A fitted model's guesses (not calculations).

* WPb gate on a-HfSiO4: ML-r²SCAN (remark: a learned potential made the glass) unrelaxed work of adhesion 0.2 J m-2